# ML estimates for known or invented materials (not calculations)

1. BaMg2As2(10-11)/SnO2(110): ML-r2SCAN+rVV10 with HSE06 band edges valence band lineup (film measured from the substrate) 3.14 eV
2. Si2N2O(110)/ZnSnF6(01-12): ML-r2SCAN+rVV10 with HSE06 band edges valence band lineup (film measured from the substrate) 2.83 eV
3. CaSnF6(01-12)/ZnV2O6(001): ML-r2SCAN+rVV10 with HSE06 band edges valence band lineup (film measured from the substrate) -3.32 eV
4. cubic GeTe(111)/RbLaS2(0001), fit 2: ML-r2SCAN+rVV10 with HSE06 band edges valence band lineup (film measured from the substrate) 0.36 eV
5. KN3(100)/Mg4Ta2O9(0001): ML-r2SCAN+rVV10 with HSE06 band edges valence band lineup (film measured from the substrate) 0.74 eV
6. cubic CdSe(111)A/SiC2N4(111): ML-r2SCAN+rVV10 with HSE06 band edges valence band lineup (film measured from the substrate) 1.14 eV
7. NaH(100)/cubic ZrO2(110): ML-r2SCAN+rVV10 with HSE06 band edges valence band lineup (film measured from the substrate) 0.49 eV
8. Fm-3m Ba2MgWO6(110) on P63/mmc WSe2(0001): ML-r2SCAN+rVV10 with HSE06 band edges valence band lineup (film measured from the substrate) -2.03 eV